Learned estimates of DFT results for materials that may not exist

Compound	Method	Hole barrier from Cs2TeCl6 into GaAs [eV]
Cs2TeCl6(110)/GaAs(110) interface	ML-r2SCAN+rVV10 with HSE06 band edges	-2.40